## Fr2P3 (Fmmm)
ML-HSE06 results
α_el: 25.6 Å³ per formula unit

## Ba3SrS4 (Pm)
ML-r2SCAN and r2SCAN+rVV10 results
α_el: 32.0 Å³ per formula unit

## ZnSrF4 (Cmc21)
ML-HSE06 results
α_el: 5.65 Å³ per formula unit

## In2HgTe5O2 (P21)
ML-r2SCAN and r2SCAN+rVV10 results
α_el: 54.2 Å³ per formula unit

## RuInSbO6 (P42nm)
ML-HSE06 results
α_el: 14.4 Å³ per formula unit

## RhCr3O6 (R-3)
ML-HSE06 results
α_el: 14.7 Å³ per formula unit

## BaHCl (P4/nmm)
ML-HSE06 results
α_el: 7.3 Å³ per formula unit

## MgSb2F12 (C2)
ML-r2SCAN and r2SCAN+rVV10 results
α_el: 12.5 Å³ per formula unit

## TeS2 (Pbca)
ML-r2SCAN and r2SCAN+rVV10 results
α_el: 12.7 Å³ per formula unit

## CoCa2O2Cl2 (I4/mmm)
ML-r2SCAN+U and HSE06 results
α_el: 12.4 Å³ per formula unit

## MnTeO4 (P21/c)
ML-r2SCAN+U and HSE06 results
α_el: 8.7 Å³ per formula unit

## IrPO4 (I41md)
ML-r²SCAN results
α_el: 8.2 Å³ per formula unit

## weberite-type TaY3O7 (C2221)
ML-HSE06 results
α_el: 17.2 Å³ per formula unit

## BAlN2 (P-4m2)
ML-r²SCAN results
α_el: 4.21 Å³ per formula unit

## Yb2NbPb2SF13 (P212121)
ML-r²SCAN results
α_el: 27.7 Å³ per formula unit

## CsBe2BO3F2 (R32)
ML-HSE06 results
α_el: 8.5 Å³ per formula unit